Machine-learning estimates, not calculations

monoclinic HfO2, Zr_Hf-Fe_i complex | estimated HSE06 (remark: shallow levels aren't counted) | E(+2/+1) − E_VBM 2.35 eV
Hf0.5Zr0.5O2 in hafnia's polar orthorhombic form, with Hf and Zr in alternate (001) planes, 1NN complex of the Fe_Zr substitutional defect with the Ta-on-Hf substitution | surrogate HSE06 (remark: shallow levels aren't counted) | position of the -1/-2 level above the VBM 4.93 eV
cubic diamond (C), Be on C's site next to interstitial O | ML-HSE06 (remark: shallow levels aren't counted) | transition level above valence band (-1/-2) 3.88 eV
wurtzite AlN, nearest-neighbour configuration of a single N vacancy and substitutional Lu on the Al site | ML-HSE06 (remark: shallow levels aren't counted) | thermodynamic charge transition level (+2/+1) from the valence band 1.18 eV
3C-SiC (space group F-43m), Cl at a Si site next to a Sn atom occupying a Si site | ML-predicted HSE06 (remark: shallow levels aren't counted) | (+3/+2) level measured from the valence band maximum 0.71 eV
α-quartz SiO2, Hf on the Si sublattice and S substituting for O side by side | ML-HSE06 (remark: shallow levels aren't counted) | thermodynamic charge transition level (+4/+3) from the valence band 0.21 eV
beta-Ga2O3 (space group C2/m), H_i interstitial beside a P_O substitution | ML-HSE06 (remark: shallow levels aren't counted) | E(+4/+2) − E_VBM 1.51 eV